Surrogate-model predictions

1. film of Os(0001) on NbSi2(11−21): estimated r²SCAN+rVV10 (remark: this method has passed no lab check, and failed one on pairs that react) work of separation 5.02 J/m²
2. Cu3Sn(100) [Pmmn]/BaZrO3(110) [Pm-3m]: estimated r²SCAN+rVV10 (remark: this method failed a lab check: work of separation) work of separation 0.74 J/m²